Machine-learning estimates for known or invented materials (not first-principles results)

We ran ML-DFT-r2SCAN on In2SrSi2O8 in C2/c and found that its B is 81 GPa.

We ran ML-DFT-r2SCAN on Ba4PdAl in I41/amd and found that its lightness (L*) is 74.0.